Approximate values: calculated results with some random noise added.

Note that the approximate r2SCAN+rVV10 with HSE06 band edges conduction offset (film less substrate) for Ta₃N₅(001) grown on TiO₂(101) (I4₁/amd) is about 0.79 eV.
We report the approximate r2SCAN+rVV10 with HSE06 band edges conduction offset (film less substrate) for HfS₂(0001) grown on hexagonal ZnS(10-10) as about -2.70 eV.
Evaluating the conduction offset (film less substrate) for InSe(0001) (P6₃/mmc) grown on Tm₂O₃(110) (remark: 4f levels left out) with approximate r2SCAN+rVV10 with HSE06 band edges gives -3.9 eV.
The predicted conduction offset (film less substrate) for AlSb(110) grown on ScTaO₄(110), using approximate r2SCAN+rVV10 with HSE06 band edges, is -0.59 eV.
Approximate r2SCAN+rVV10 with HSE06 band edges | SiSe₂(110) grown on cubic ZnS(110) | conduction offset (film less substrate) | about -0.51 eV
Note on LiBr(100) grown on hexagonal GaN(11-20): conduction offset (film less substrate) with approximate r2SCAN+rVV10 with HSE06 band edges is 1.66 eV.
We report the approximate r2SCAN+rVV10 with HSE06 band edges conduction offset (film less substrate) for P31c Si3N4(10-10) on P-3m1 CaZn2As2(10-11) as about 2.2 eV.
Approximate r2SCAN+rVV10 with HSE06 band edges | I41/a BaWO4(001) on P-4m2 InGaAs2(001) [zincblende (100)] | conduction offset (film less substrate) | 1.29 eV
Applied to InSb(110) grown on Bi₂OS₂(001), approximate r2SCAN+rVV10 with HSE06 band edges gives the conduction offset (film less substrate) as about -0.3 eV.
Modelling Rb₂S(111) grown on Nd₂O₂Se(0001) (remark: 4f levels left out) with approximate r2SCAN+rVV10 with HSE06 band edges, one finds that the conduction offset (film less substrate) is about 0.0 eV.
For cubic C(100) grown on hexagonal CdS(10-10), approximate r2SCAN+rVV10 with HSE06 band edges gives the conduction offset (film less substrate) as about 3.3 eV.
The predicted conduction offset (film less substrate) for Ba₂ZnO₃(001) grown on CuScO₂(11-20), using approximate r2SCAN+rVV10 with HSE06 band edges, is about -0.35 eV.
This section concerns SrWO₄(001) grown on tetragonal HfO₂(001), whose conduction offset (film less substrate) in approximate r2SCAN+rVV10 with HSE06 band edges is about -0.78 eV.
